Provenance: each value below was estimated by a machine-learned model emulating the named method, and none was calculated or measured. Some random noise has been added.

Note that the estimated r2SCAN dopant segregation energy (best interface site relative to the semiconductor interior, negative if the interface is preferred) for a single Nb interstitial at the interface that Si(110) forms with TiIr (remark: an idealized interface) is about -1.92 eV.
For the Ru/Si(110) heterointerface hosting a single Al atom replacing Si (remark: an idealized interface), estimated r2SCAN gives the interface segregation energy (lowest-energy interface site minus semiconductor bulk site) as -1.06 eV.
With estimated r2SCAN, the segregation energy (negative when the best interface site is more stable than a site inside the semiconductor) for C substituting for Si at an interface site in the Pd/Si(001) stack (remark: an idealized interface) is -0.6 eV.
Going by estimated r2SCAN, the interface segregation energy for interstitial Na placed at the TiNi2Ga (relaxed from COD 1522461)-on-Si(001) interface (remark: an idealized interface) should be -0.87 eV.
The estimated r2SCAN value of the best-site segregation energy for the Ru interstitial at the interface that Si(001) forms with Nb2Se (remark: an idealized interface) is -0.50 eV.
Note on the Li interstitial located at the Si(001)/YNi boundary (remark: an idealized interface): segregation energy per dopant atom with estimated r2SCAN is about -0.4 eV.
The estimated r2SCAN data give the interface segregation energy (referenced to the dopant inside the semiconductor, negative if the best interface site attracts it) for Bi on a host lattice site at the interface of PtGe2 on Si(110) (remark: an idealized interface) as about -1.0 eV.
The value we adopt for the estimated r2SCAN solute segregation energy (energy with the dopant at its preferred interface site less that with it in the semiconductor) of interstitial Cu placed at the ScP-on-Si(001) interface (remark: an idealized interface) is -0.8 eV.
This section concerns Bi on Ge(111) with substitutional Se on the Ge site at the interface (remark: an idealized interface), whose segregation energy per dopant atom in estimated r2SCAN is -1.5 eV.
At the estimated r2SCAN level, the interfacial segregation energy (energy at the preferred interface site, taking the semiconductor interior as zero) for one C atom in an interstitial position at the buried interface of Y-covered Si(110) (remark: an idealized interface) is about -2.45 eV.
In the estimated r2SCAN description of Zn at a site normally held by Si at the interface of Y3Ge5 on Si(111) (remark: an idealized interface), the best-site segregation energy is about -1.19 eV.
